In place of calculations or measurements, all entries below give a machine-learned model's estimate of what the named method would yield. Some random noise has been added.

Applied to the Na(110)/Si-ended CoSi(111) (FeSi structure) stack with 7.5e14 H atoms per square centimetre between the layers (remark: this method has passed no lab check, and failed one on pairs that react), surrogate r2SCAN+rVV10 gives the relaxed work of separation (impurity left on the energetically preferred surface) as 1.4 J/m2.
If surrogate r2SCAN is used for LaAlO3(11-20) (rhombohedral perovskite structure) coated with W(110), with Cl at 0.67 monolayer coverage at the boundary (remark: not checked against measurements), the resulting relaxed work of separation is 0.03 J/m².
The surrogate r2SCAN relaxed work of adhesion for the Nb(110)-on-anti-CdI2-type Ta2C(0001) interface carrying H at an areal density of 9.0 nm^-2 (remark: not checked against measurements) is 4.1 J/m2.
For a system consisting of a layer of Al3Sc(111) on a substrate of Sn-ended 211 MAX-type Zr2SnC(0001) with 4.7 atoms/nm² of Si sandwiched between them (remark: this method has passed no lab check, and failed one on pairs that react), the surrogate r2SCAN+rVV10 work of separation (relaxed, with the impurity staying on whichever surface gives the lower energy) is 1.4 J/m2.
For reference, the surrogate r2SCAN+rVV10 relaxed work of separation (impurity left on the energetically preferred surface) for the Ir(111)/corundum-type In2O3(0001) boundary decorated with 1.3e15 atoms/cm² of O (remark: this method failed a lab check: a work of adhesion's change between two substrates) is 0.9 J/m2.
The short answer is that the surrogate r2SCAN interfacial work of separation for Pd(111) on C-ended tungsten carbide-type WC(0001) with 6.8e14 atoms/cm² of Cl trapped beneath the film (remark: not checked against measurements) is 0.9 J/m2.
For the Cd(0001)-on-HfO2(110) (polar orthorhombic hafnia structure) interface carrying an amount of Si equivalent to 0.45 ML (remark: this method failed a lab check: a work of adhesion's change between two substrates), we find the surrogate r2SCAN+rVV10 relaxed separation work (lower of the values for leaving the impurity on the film or on the substrate) to be 0.9 J/m².
Here the work of separation (relaxed, with the impurity staying on whichever surface gives the lower energy) for a film of Pb(001) on Ti2N(111) (anti-rutile structure) with B at an areal density of 11.4 nm^-2 at the interface (remark: this method has passed no lab check, and failed one on pairs that react) is given by surrogate r2SCAN+rVV10 as about 1.0 J/m2.
Next is a layer of In(101) on a substrate of Hf-ended orthorhombic perovskite-type SrHfO3(101) with an amount of Al equivalent to 1.21 ML sandwiched between them (remark: not checked against measurements), where surrogate r2SCAN puts the relaxed work of adhesion at about 1.15 J/m².
The table lists the surrogate r2SCAN+rVV10 relaxed work of separation (cost per unit area of detaching the film, with the impurity on the more favourable face) for Cu(001) on Sb2O3(100) (valentinite structure) with C at 3.0 atoms per nm² between them (remark: this method failed a lab check: a work of adhesion's change between two substrates) as 0.52 J/m².
Going by surrogate r2SCAN+rVV10, the work of adhesion (energy per area to part the interface into relaxed surfaces, leaving the impurity where the energy is lower) for TiN(001) in contact with NiGe(210) (MnP structure) across an interface containing a sheet density of 1.4e15 O atoms per cm² (remark: this method has passed no lab check, and failed one on pairs that react) should be about 1.57 J/m2.
In the case of the Cu(111)/Ta-ended Ta2N(0001) (ε-Fe2N structure) stack with H at 13.8 atoms per nm² between the layers (remark: this method has passed no lab check, and failed one on pairs that react), the interfacial work of separation (both surfaces relaxed, impurity retained by the one that binds it more strongly) from surrogate r2SCAN+rVV10 is 2.3 J/m2.
We consider the Zn(0001)/rutile-type TiO2(110) interface after the addition of 9.1e14 atoms/cm² of C (remark: not checked against measurements), for which the surrogate r2SCAN relaxed film-substrate work of separation is 0.9 J/m2.
For the Mo(110)/rock salt-type ZrN(110) junction incorporating 6.8 atoms of Cl per square nanometre (remark: not checked against measurements), the relaxed work of separation (cost per unit area of detaching the film, with the impurity on the more favourable face) expected from surrogate r2SCAN is about 0.54 J/m².
This section concerns an overlayer of Cr(110) on Ta2C(01-12) (anti-CdI2 structure) with N at a dose of 4.4e14 cm^-2 at the buried interface (remark: not checked against measurements), whose relaxed work of separation (impurity left on the energetically preferred surface) in surrogate r2SCAN is 3.72 J/m².
